Approximate values from a learned model

Compound, Symmetry, Theory, Remark, Result
Y3AlZn6Ru2, F-43m, ML-DFT (r2SCAN), -, ΔEf -0.39 eV atom⁻¹
V2AlC on AlGaN2(000-1), -, ML-r2SCAN with HSE06 band edges, this method failed a lab check, electron Schottky barrier 1.32 eV
two-layer RhSe slab, -, ML-r2SCAN+rVV10, this method failed a lab check, reversible work of separation per unit interface area 0.541 J/m^2
cubic VH2(111) contact on cubic SrO(100), -, ML-r2SCAN+rVV10 with HSE06 band edges, this method failed a lab check, electron Schottky barrier 2.16 eV